{"compound": "BiInS2", "space_group": "P2", "method": "ML-r2SCAN+rVV10", "abs. cross section per particle volume (small sphere in water, 700–1350 nm) [μm²/μm³]": 7.96}